Q: What does ML-DFT-r2SCAN give for Br in Pt at 800 K?
A: The ΔG$_{seg}$ at grain boundaries is -0.94 eV.

Q: What does ML-DFT-r2SCAN give for Ta$_{3}$Cr on a-ZrO$_{2}$, with 7 O/nm² at the interface (remark: a learned potential made the glass; this method failed a lab check)?
A: The effective workfunction Φ$_{eff}$ is 4.02 eV.

Task: estimate the ML-r2SCAN with HSE06 band edges result for an oxygen vacancy in ZnBaGe$_{2}$O$_{6}$ (C2/c) (in the growth limit that most favours this defect) (remark: further charges may be stable).
Answer: defect formation energy at mid-gap 0.48 eV

Q: What does ML-r2SCAN+rVV10 give for LiScAuAl(3 1 1) surface (F$\bar{4}$3m)?
A: The surface energy σ is 1.62 J/m².

Q: What does ML-r2SCAN+rVV10 give for bilayer NiPS3 (remark: this method failed a lab check)?
A: The interlayer separation energy is 0.276 J/m².

Task: estimate the ML-r2SCAN+rVV10 result for a film of Ca(111) on Fe2P-structured Pd$_{2}$Si(11$\bar{2}$1) (remark: this method failed a lab check).
Answer: work of separation (WoS) 2.47 J/m²

Task: estimate the ML-r2SCAN+U result for Sr₄FeMoO₈ (C2/m).
Answer: shear elastic modulus 64 GPa

Q: What does ML-r2SCAN+rVV10 give for a film of Sr(111) on rock salt-structured KBr(110) (remark: this method failed a lab check)?
A: The work of separation (WoS) is 0.31 J/m².

Q: What does ML-HSE06, on the structure from r2SCAN+rVV10 give for CaZn$_{2}$Hg$_{6}$Te$_{9}$ (P$\bar{1}$)?
A: The ion-clamped dielectric constant from the HSE06 hybrid functional is 9.5.

Q: What does ML-r2SCAN with HSE06 band edges give for an oxygen vacancy in Ca$_{3}$BeON$_{2}$ (P4/mmm) (remark: further charges may be stable)?
A: The E(0/−) - E$_{VBM}$ is 2.34 eV.

Task: estimate the ML-r2SCAN+rVV10 result for K3Np2PuS6 (R3).
Answer: hole mass 2.28 m₀

Task: estimate the ML-r2SCAN+rVV10 result for RuIrTaSe$_{6}$(1 1 0) surface (P1).
Answer: ionisation energy 5.26 eV

Task: estimate the ML-DFT-r2SCAN result for a neutral Fe vacancy in Ru2Fe (Pnma) (Fe-rich).
Answer: formation enthalpy 2.32 eV

Q: What does ML-DFT-r2SCAN give for a Ta$_{2}$Si/ZnO(000$\bar{1}$) stack?
A: The interfacial energy is -1.03 J/m².

Task: estimate the ML-r2SCAN+U result for Fe$_{2}$OsO$_{6}$ (Pbcn).
Answer: shear elastic modulus 85 GPa

Task: estimate the ML-DFT-r2SCAN result for Ca$_{2}$Sc$_{2}$Ti$_{5}$V$_{6}$N$_{15}$ (C2/m).
Answer: E$_{f}$ -1.60 eV atom⁻¹